Within ML-DFT (r2SCAN), a CaSn3 contact to InP (100) is found to have an interface energy of -0.1 J/m².
Within ML-r²SCAN+rVV10, a (210)-oriented surface of S2 Se1 Sn1 Tl2 [Pnma] is found to have a surface energy of 0.3 J/m².
AgTeGa3 [P21/c] was studied in ML-hybrid DFT (HSE06), where its estimated band gap equals 0.0 eV.
the interface between Al (111) and α-cristobalite-type SiO2 (001) was studied in ML-r²SCAN+rVV10 with HSE06 band edges, where its electron barrier equals 2.8 eV.
Within ML-DFT (r2SCAN), C1 Si1 Ti3 [Imma] is found to have an estimated band gap of 0.0 eV.
As12Ge55Sb5Se28 glass was studied in ML-DFT (r2SCAN) (remark: a learned potential made the glass), where its static dielectric constant equals 22.
Within ML-DD-RSH-CAM, a S atom occupying a F lattice site in Ca1 F6 Fe1 Li1 [P-31c] (remark: further charges may be stable) is found to have a transition level above valence band (0/-1) of 6.9 eV.
Within ML-DFT (r2SCAN), the (111) surface of Ta3Si [P42/n] is found to have a surface energy of 2.8 J/m².
Within ML-r²SCAN+rVV10, monolayer α-In2Se3 (tetrahedral In down) on IrTe2 is found to have a unrelaxed work of separation of 0.3 J/m².
Pd3Sn (111) on Bi2O3 (010) was studied in ML-r²SCAN+rVV10 (remark: this method failed a lab check), where its work of separation equals 0.8 J/m².
Within ML-hybrid DFT (HSE06), C6H16N2O6 [P2_1] is found to have an estimated band gap of 6.1 eV.
amorphous Al92Ge8 oxynitride with 80% N was studied in ML-r²SCAN with HSE06's shift (remark: a learned potential made the glass; this method failed a lab check), where its estimated Tauc gap equals 3.8 eV.
Ho3Cu4Sn4 [Immm] was studied in ML-DFT (r2SCAN), where its energy of formation equals -0.6 eV per atom.
Within ML-DFT (r2SCAN), O2 Pr1 Sc3 [C2/m] (remark: 4f levels left out) is found to have an estimated band gap of 0.0 eV.
The (122) surface of NiFeTi2O6 [P-1] (from the bulk band edges) was studied in ML-r²SCAN+U, where its ionization potential equals 5.5 eV.
Co4 Pd5 Sb1 [P4/m] was studied in ML-DFT (r2SCAN), where its energy of formation equals -0.1 eV per atom.
Na3Sr2PaO6 [C2/m] was studied in ML-hybrid DFT (HSE06), where its estimated band gap equals 5.4 eV.
Within ML-r²SCAN+rVV10, BaCaMgAsP [Cmc21] is found to have an estimated band gap of 1.2 eV.
Within an ML model of the study of a defect (r²SCAN, against HSE06's band edges, with one trapped carrier's self-interaction removed), a B atom occupying a C lattice site in C2H18CdN2O12S2 [P-1] (remark: further charges may be stable) is found to have a defect's formation energy in mid-gap, under the growth that favours it of 2.0 eV.
Bi4 Cl6 Nb2 O14 Si1 Sn2 [P-1] was studied in ML-hybrid DFT (HSE06), where its estimated band gap equals 3.6 eV.
Within ML-hybrid DFT (HSE06), Ir on O's site in YMo2SbO9 [C2/c] (remark: further charges may be stable) is found to have a transition level above valence band (0/-1) of 2.6 eV.
Within ML-DFT (r2SCAN), In1 P1 S4 [P-42c] is found to have an electronic permittivity by r2SCAN of 4.8.
LaAlO3/AgTaO3 on AgNbO3(001) was studied in an ML model of a dielectric-dependent hybrid + SOC (remark: this method failed a lab check), where its hole barrier from the first layer into the second equals -0.5 eV.
Within ML-DFT (r2SCAN), Nb0.88Te0.12O2.44 glass (remark: a learned potential made the glass) is found to have a static dielectric constant of 25.